Machine-learning estimates, not calculations

Q: What does estimated r2SCAN+rVV10 give for the cubic CdSe (100)/cubic CaS (100) interface?
A: The ideal work of separation (W_sep) is 0.46 J/m^2.

Q: What does estimated r2SCAN+rVV10 give for the hexagonal Be (0001)/tetragonal LaCuOS (102) interface (remark: this method failed a lab check: work of separation)?
A: The ideal work of separation (W_sep) is 1.4 J/m^2.

Q: What does estimated r2SCAN+rVV10 give for the tetragonal MoB (001)/orthorhombic BaAg2 (011) interface?
A: The ideal work of separation (W_sep) is 1.82 J/m^2.

Q: What does estimated r2SCAN+rVV10 give for P63/mmc Ta2AlC(0001) on Pm-3m YPd3(110)?
A: The ideal work of separation (W_sep) is 4.45 J/m^2.

Q: What does estimated r2SCAN+rVV10 give for the trigonal SnSe2 (0001)/tetragonal MgGeP2 (110) interface?
A: The ideal work of separation (W_sep) is 0.26 J/m^2.

Q: What does estimated r2SCAN+rVV10 give for the CaCO3 (10−14)–CuPd (110) interface (remark: this method failed a lab check: a work of adhesion's change between two substrates)?
A: The separation work is 0.73 J/m^2.

Q: What does estimated r2SCAN+rVV10 give for the hexagonal NbN (10-11)/tetragonal CuAu (101) interface?
A: The ideal work of separation (W_sep) is 3.09 J/m^2.

Q: What does estimated r2SCAN+rVV10 give for the LaB6 (111)–Pb (111) interface (remark: this method has passed no lab check, and failed one on pairs that react)?
A: The separation work is 0.81 J/m^2.